At the ML-r2SCAN shifted to the HSE06 gap level, Zn2SrK2O4 (C2/m, #12) shows a photon energy at which the direct absorption coefficient reaches 1 μm⁻¹ of 3.56 eV.
According to ML-r2SCAN+U shifted to the HSE06 gap, Ti2Er3Tb3F12 (R32, #155) has a photon energy at which the direct absorption coefficient reaches 1 μm⁻¹ of 1.90 eV.
According to ML-r2SCAN+U shifted to the HSE06 gap, Nd2Co2NiP2O12 (P4122) has a photon energy at which the direct absorption coefficient reaches 1 μm⁻¹ of 2.63 eV.
According to ML-r2SCAN shifted to the HSE06 gap, PbBiYO5 (P-1) has a photon energy at which the direct absorption coefficient reaches 1 μm⁻¹ of 2.96 eV.
At the ML-r2SCAN shifted to the HSE06 gap level, TiInLaBaO6 (R3, #146) shows a photon energy at which the direct absorption coefficient reaches 1 μm⁻¹ of 5.09 eV.
According to ML-r2SCAN+U+rVV10 shifted to the HSE06 gap, MnNaFrI4 (P2_1/m, #11) has a photon energy at which the direct absorption coefficient reaches 1 μm⁻¹ of 4.33 eV.
According to ML-r2SCAN+rVV10 shifted to the HSE06 gap, C18H32CuF2O8Mo2 (P-1) has a photon energy at which the direct absorption coefficient reaches 1 μm⁻¹ of 3.98 eV.
At the ML-r2SCAN shifted to the HSE06 gap level, hafnium titanate (I4_1/a, #88) shows a photon energy at which the direct absorption coefficient reaches 1 μm⁻¹ of 5.07 eV.
At the ML-r2SCAN+rVV10 shifted to the HSE06 gap level, GaIn2CsSb2Te2 (I-4m2, #119) shows a photon energy at which the direct absorption coefficient reaches 1 μm⁻¹ of 1.04 eV.
At the ML-r2SCAN shifted to the HSE06 gap level, Nb3Bi7O18 (P1, #1) shows a photon energy at which the direct absorption coefficient reaches 1 μm⁻¹ of 3.79 eV.
At the ML-r2SCAN shifted to the HSE06 gap level, Cu15AgSi8Se16S8 (P1, #1) shows a photon energy at which the direct absorption coefficient reaches 1 μm⁻¹ of 1.95 eV.
According to ML-r2SCAN shifted to the HSE06 gap, RuCa2O5 (Pna2_1, #33) has a photon energy at which the direct absorption coefficient reaches 1 μm⁻¹ of 1.77 eV.
According to ML-r2SCAN+rVV10 shifted to the HSE06 gap, Be7Nb2ZnCd2Te19 (P-4m2) has a photon energy at which the direct absorption coefficient reaches 1 μm⁻¹ of 1.28 eV.
According to ML-r2SCAN shifted to the HSE06 gap, Ca2ZnSb2 (Pma2) has a photon energy at which the direct absorption coefficient reaches 1 μm⁻¹ of 1.24 eV.
According to ML-r2SCAN shifted to the HSE06 gap, RbCO2N5 (P2_1/c, #14) has a photon energy at which the direct absorption coefficient reaches 1 μm⁻¹ of 4.24 eV.
According to ML-r2SCAN shifted to the HSE06 gap, CdCePN (P4/nmm, #129) has a photon energy at which the direct absorption coefficient reaches 1 μm⁻¹ of 1.27 eV.
According to ML-r2SCAN+U+rVV10 shifted to the HSE06 gap, Mn2KCs3F8 (P-3m1, #164) has a photon energy at which the direct absorption coefficient reaches 1 μm⁻¹ of 5.95 eV.
According to ML-r2SCAN+rVV10 shifted to the HSE06 gap, Zr2MgRb2S6 (C2/m, #12) has a photon energy at which the direct absorption coefficient reaches 1 μm⁻¹ of 3.13 eV.
According to ML-r2SCAN shifted to the HSE06 gap, AlMg3N3 (P1, #1) has a photon energy at which the direct absorption coefficient reaches 1 μm⁻¹ of 3.27 eV.
At the ML-r2SCAN+U shifted to the HSE06 gap level, FeV3Na4O8 (R-3m, #166) shows a photon energy at which the direct absorption coefficient reaches 1 μm⁻¹ of 2.03 eV.
According to ML-r2SCAN+rVV10 shifted to the HSE06 gap, C6H4N2S3 (Cc, #9) has a photon energy at which the direct absorption coefficient reaches 1 μm⁻¹ of 3.36 eV.
At the ML-r2SCAN shifted to the HSE06 gap level, CrNaTe2 (P6_3/mmc, #194) shows a photon energy at which the direct absorption coefficient reaches 1 μm⁻¹ of 1.45 eV.
At the ML-r2SCAN+rVV10 shifted to the HSE06 gap level, C12H10N4 (P21/c) shows a photon energy at which the direct absorption coefficient reaches 1 μm⁻¹ of 3.69 eV.
According to ML-r2SCAN shifted to the HSE06 gap, SrPtAs2O8 (P-3, #147) has a photon energy at which the direct absorption coefficient reaches 1 μm⁻¹ of 4.34 eV.